Rough figures, taken from calculations and perturbed at random.

Method: approximate HSE06 hybrid DFT; property: binding energy of the complex (energy released on pairing) for neutral pair from neutral constituents; structure: the V_Se–V_Zn pair in zinc selenide (ZnSe); value: 3.7 eV.
The approximate HSE06 hybrid DFT number for the binding energy of the complex (energy released on pairing) for neutral pair from neutral constituents of Mg on Hf's site next to Si on Hf's site in HfO2 (Pca21) (remark: the host may rearrange around Mg_Hf–Si_Hf(0); the host may rearrange around Mg_Hf(0)) is 1.2 eV.
If approximate HSE06 hybrid DFT is used for the B_Si–Ge_Si pair in silicon (Si), the resulting binding energy of the complex (energy released on pairing) for neutral pair from neutral constituents is about 0.04 eV.
The approximate HSE06 hybrid DFT functional places the binding energy of the complex (energy released on pairing) for neutral pair from neutral constituents for Cl on C's site next to interstitial F in 4H-SiC (P63mc) at about 3.94 eV.
The approximate HSE06 hybrid DFT binding energy of the complex (energy released on pairing) for neutral pair from neutral constituents for C on O's site next to Ga on Si's site in α-quartz SiO2 (P3221) (remark: C_O–Ga_Si can rearrange into a lower defect) is 2.89 eV.
With the approximate HSE06 hybrid DFT functional, the binding energy of the complex (energy released on pairing) for neutral pair from neutral constituents for Cu on Ga's site next to S on As's site in zinc-blende GaAs (F-43m) works out to about 1.84 eV.
Evaluating the binding energy of the complex (energy released on pairing) for neutral pair from neutral constituents for the Sn_Si–Sn_Si pair in silicon (Si) with approximate HSE06 hybrid DFT gives about -0.3 eV.
